Fm-3m LuN(100) on F-43m BeSe(110) was studied in ML-r2SCAN+rVV10 with HSE06 band edges, where its ΔEv (LuN relative to BeSe) equals 1.6 eV.

the Sc₂Se₃ (001)/CaB₂O₄ (001) heterojunction was studied in ML-r2SCAN+rVV10 with HSE06 band edges, where its ΔEv (Sc₂Se₃ relative to CaB₂O₄) equals 3.1 eV.

Fm-3m Li2Te(111) on P63/mmc AgAlO2(10-10) was studied in ML-r2SCAN+rVV10 with HSE06 band edges, where its ΔEv (Li₂Te relative to AgAlO₂) equals 1.8 eV.

the BP (110)/SrBi₂O₄ (100) heterojunction was studied in ML-r2SCAN+rVV10 with HSE06 band edges, where its ΔEv (BP relative to SrBi₂O₄) equals 0.9 eV.

the Y₂O₃ (110)/GaP (100) heterojunction was studied in ML-r2SCAN+rVV10 with HSE06 band edges, where its ΔEv (Y₂O₃ relative to GaP) equals -3.1 eV.

the XeF₂ (110)/CoF₂ (100) heterojunction was studied in ML-r2SCAN+rVV10 with HSE06 band edges, where its ΔEv (XeF₂ relative to CoF₂) equals -0.9 eV.

Within ML-r2SCAN+rVV10 with HSE06 band edges, Fm-3m SrSe(100) on I-42m NiSi3P4(101), fit 3 is found to have a ΔEv (SrSe relative to NiSi₃P₄) of -1.0 eV.

the ZrCoBi (110)/La₂O₂S (0001) heterojunction was studied in ML-r2SCAN+rVV10 with HSE06 band edges, where its ΔEv (ZrCoBi relative to La₂O₂S) equals 2.4 eV.

Within ML-r2SCAN+rVV10 with HSE06 band edges, the AlF₃ (01-12)/LiF (100) heterojunction is found to have a ΔEv (AlF₃ relative to LiF) of -2.4 eV.

the CuScO₂ (10-10)/TbN (100) heterojunction was studied in ML-r2SCAN+rVV10 with HSE06 band edges (remark: 4f levels left out), where its ΔEv (CuScO₂ relative to TbN) equals -1.3 eV.

the KMgF₃ (110)/SnO₂ (110) heterojunction was studied in ML-r2SCAN+rVV10 with HSE06 band edges, where its ΔEv (KMgF₃ relative to SnO₂) equals -2.8 eV.

the ZnAl₂S₄ (100)/BaTiF₆ (10-10) heterojunction was studied in ML-r2SCAN+rVV10 with HSE06 band edges, where its ΔEv (ZnAl₂S₄ relative to BaTiF₆) equals 4.5 eV.

Within ML-r2SCAN+rVV10 with HSE06 band edges, the RbI (110)/BiInO₃ (100) heterojunction is found to have a ΔEv (RbI relative to BiInO₃) of -0.1 eV.

the RbN₃ (101)/Er₂O₂Se (0001) heterojunction was studied in ML-r2SCAN+rVV10 with HSE06 band edges (remark: 4f levels left out), where its ΔEv (RbN₃ relative to Er₂O₂Se) equals -2.1 eV.

Within ML-r2SCAN+rVV10 with HSE06 band edges, the GeSb₂Te₄ (0001)/As₂Te₃ (001) heterojunction is found to have a ΔEv (GeSb₂Te₄ relative to As₂Te₃) of 0.1 eV.

Within ML-r2SCAN+rVV10 with HSE06 band edges, the Ca₄As₂O (001)/SrSe (100) heterojunction is found to have a ΔEv (Ca₄As₂O relative to SrSe) of 1.2 eV.

the perovskite CaSnO₃ (010)/Ge₂Sb₂Te₅ (0001) heterojunction was studied in ML-r2SCAN+rVV10 with HSE06 band edges, where its ΔEv (CaSnO₃ relative to Ge₂Sb₂Te₅) equals -2.2 eV.

Within ML-r2SCAN+rVV10 with HSE06 band edges, the KF (100)/BaZrO₃ (110) heterojunction, coincidence cell 2 is found to have a ΔEv (KF relative to BaZrO₃) of -2.8 eV.

Within ML-r2SCAN+rVV10 with HSE06 band edges, the CaHI (001)/GaAs (110) heterojunction is found to have a ΔEv (CaHI relative to GaAs) of -1.6 eV.

the MgPdF₆ (21-3-2)/Zr₂N₂S (0001) heterojunction was studied in ML-r2SCAN+rVV10 with HSE06 band edges, where its ΔEv (MgPdF₆ relative to Zr₂N₂S) equals -3.4 eV.

P-3m1 CaMg2N2(0001) on P21 HfZrO4(001) [ferroelectric hafnia (100)] was studied in ML-r2SCAN+rVV10 with HSE06 band edges, where its ΔEv (CaMg₂N₂ relative to HfZrO₄) equals 3.1 eV.

Fm-3m TbN(100) on P63/mmc BaNiO3(10-10) was studied in ML-r2SCAN+rVV10 with HSE06 band edges (remark: 4f levels left out), where its ΔEv (TbN relative to BaNiO₃) equals 2.5 eV.

Within ML-r2SCAN+rVV10 with HSE06 band edges, the BaZnO₂ (01-12)/Ag₂ZnSnS₄ (001) heterojunction is found to have a ΔEv (BaZnO₂ relative to Ag₂ZnSnS₄) of -1.0 eV.

Within ML-r2SCAN+rVV10 with HSE06 band edges, the SiC (110) [F-43m]/MgSc₂S₄ (110) heterojunction is found to have a ΔEv (SiC relative to MgSc₂S₄) of 0.4 eV.

the CaS (100)/ZnSb (100) heterojunction was studied in ML-r2SCAN+rVV10 with HSE06 band edges, where its ΔEv (CaS relative to ZnSb) equals -1.1 eV.

Within ML-r2SCAN+rVV10 with HSE06 band edges, the Bi₂GeO₅ (110)/BaPbO₃ (121) heterojunction is found to have a ΔEv (Bi₂GeO₅ relative to BaPbO₃) of -0.1 eV.

the cubic ZnS (110)/NiFe₂O₄ (100) [spinel (110)] heterojunction was studied in ML-r2SCAN+rVV10 with HSE06 band edges, where its ΔEv (ZnS relative to NiFe₂O₄) equals 0.2 eV.

the Bi₂In₄S₉ (101)/MgGeO₃ (110) heterojunction was studied in ML-r2SCAN+rVV10 with HSE06 band edges, where its ΔEv (Bi₂In₄S₉ relative to MgGeO₃) equals 2.2 eV.

the Ca₃SnO (110)/AlInAs₂ (112) [zincblende (110)] heterojunction was studied in ML-r2SCAN+rVV10 with HSE06 band edges, where its ΔEv (Ca₃SnO relative to AlInAs₂) equals 1.4 eV.

the Bi₂O₂Se (101)/ZnO (10-10) heterojunction was studied in ML-r2SCAN+rVV10 with HSE06 band edges, where its ΔEv (Bi₂O₂Se relative to ZnO) equals 1.3 eV.

Within ML-r2SCAN+rVV10 with HSE06 band edges, Fm-3m SrS(100) on P63mc AlN(10-10) is found to have a ΔEv (SrS relative to AlN) of 0.4 eV.

Within ML-r2SCAN+rVV10 with HSE06 band edges, Immm K2PtS2(001) on Cmme Pb2OClF(010) is found to have a ΔEv (K₂PtS₂ relative to Pb₂OClF) of 3.0 eV.